Surrogate-model predictions

Pa-3 PdAs2(100)/P-6m2 WN(0001) stack by ML-predicted r²SCAN+rVV10 => ideal work of separation 3.29 J/m^2
Fm-3m Ir(110)/R-3m TlBiTe2(10-14) stack by ML-predicted r²SCAN+rVV10 (remark: this method failed a lab check: work of separation) => ideal work of separation 2.64 J/m^2
R-3m Sr3V2O8(0001)/Fm-3m BaO(100) stack by ML-predicted r²SCAN+rVV10 => ideal work of separation 0.67 J/m^2
P63/mmc Ta2GaC(0001)/P6/mmm CoSn(20-21) stack by ML-predicted r²SCAN+rVV10 => ideal work of separation 4.06 J/m^2
I4/mcm CoSn2(110)/Cmc21 MoP2(010) stack by ML-predicted r²SCAN+rVV10 => ideal work of separation 1.99 J/m^2
I4/mcm Ir3Si(110)/Pnnm Bi2O2S(110) stack by ML-predicted r²SCAN+rVV10 (remark: this method failed a lab check: work of separation) => ideal work of separation 1.92 J/m^2
Pm-3m LaPd3(111)/Pnma BaI2(001) stack by ML-predicted r²SCAN+rVV10 (remark: this method failed a lab check: work of separation) => ideal work of separation 0.81 J/m^2
R-3c Zr3O(0001)/P63/mmc NiSb(10-10) stack by ML-predicted r²SCAN+rVV10 => ideal work of separation 2.96 J/m^2
P-3m1 CaO2H2(0001) on P63mc CdSe(10-10) by ML-predicted r²SCAN+rVV10 => ideal work of separation 0.27 J/m^2
P63/mmc Mg(10-11)/Pbcn W2C(101) stack by ML-predicted r²SCAN+rVV10 => ideal work of separation 3.08 J/m^2
I4/mcm TiSb2(110) on Fm-3m Au(100) by ML-predicted r²SCAN+rVV10 => ideal work of separation 2.25 J/m^2
F-43m ZnTe(110)/Pnnm FeSe2(101) stack by ML-predicted r²SCAN+rVV10 => ideal work of separation 0.27 J/m^2